Q: What does ML-r2SCAN+rVV10 give for glassy Hf0.54Al0.25Si0.21O1.88 (remark: a learned potential made the glass)?
A: The Young's modulus is 129 GPa.

Task: estimate the ML-r2SCAN+rVV10 result for amorphous Mg37Sr33Si22Ca8 oxide (remark: a learned potential made the glass).
Answer: Young's modulus 78 GPa

Q: What does ML-r2SCAN+rVV10 give for glassy hafnium aluminum oxynitride (Al/(Hf+Al) = 0.05, N/(N+O) = 0.28) (remark: a learned potential made the glass)?
A: The Young's modulus is 163 GPa.

Q: What does ML-r2SCAN+rVV10 give for glassy Te0.31Ga0.29Sb0.27As0.13 (remark: a learned potential made the glass)?
A: The Young's modulus is 36 GPa.

Q: What does ML-r2SCAN+rVV10 give for amorphous Al54Hf46 oxynitride with 16% N (remark: a learned potential made the glass)?
A: The Young's modulus is 161 GPa.

Task: estimate the ML-r2SCAN+rVV10 result for amorphous In96Fe4 oxide (remark: a learned potential made the glass).
Answer: Young's modulus 109 GPa

Task: estimate the ML-r2SCAN meta-GGA result for melt-quenched amorphous Ni0.59Si0.23Zr0.18 (remark: a learned potential made the glass; the modulus is about 15% above a fully relaxed glass's).
Answer: Young's modulus 136 GPa

Task: estimate the ML-r2SCAN+rVV10 result for glassy Ta0.43Ti0.34Si0.23O2.21 (remark: a learned potential made the glass).
Answer: Young's modulus 87 GPa

Task: estimate the ML-r2SCAN+rVV10 result for glassy boron silicon aluminum oxynitride (Si/(B+Si+Al) = 0.21, Al/(B+Si+Al) = 0.19, N/(N+O) = 0.05) (remark: a learned potential made the glass).
Answer: Young's modulus 47 GPa

Q: What does ML-r2SCAN+rVV10 give for glassy Al0.58La0.31Zn0.11O1.45 (remark: a learned potential made the glass)?
A: The Young's modulus is 102 GPa.

Task: estimate the ML-r2SCAN+rVV10 result for amorphous Al78Y22 oxynitride with 28% N (remark: a learned potential made the glass).
Answer: Young's modulus 152 GPa

Task: estimate the ML-r2SCAN+rVV10 result for amorphous Si88Zr12 oxynitride with 14% N (remark: a learned potential made the glass).
Answer: Young's modulus 87 GPa

Q: What does ML-r2SCAN+rVV10 give for amorphous As28Ge22C50 (remark: a learned potential made the glass)?
A: The Young's modulus is 91 GPa.

Task: estimate the ML-r2SCAN+rVV10 result for glassy Ge0.58S0.29Se0.13 (remark: a learned potential made the glass).
Answer: Young's modulus 43 GPa

Task: estimate the ML-r2SCAN+rVV10 result for melt-quenched amorphous Hf0.65Na0.35 (density 2.394 g/cm³) (remark: a learned potential made the glass).
Answer: Young's modulus 51 GPa

Q: What does ML-r2SCAN meta-GGA give for melt-quenched amorphous Co0.42W0.38Al0.2 (remark: a learned potential made the glass; the modulus is about 15% above a fully relaxed glass's)?
A: The Young's modulus is 185 GPa.